A fitted model's guesses for real and hypothetical materials (not calculations).

La5In6Ge15Ir4 (P-3m1, no. 164) was studied in ML-r2SCAN meta-GGA, where its ħω_p,min equals 1.53 eV.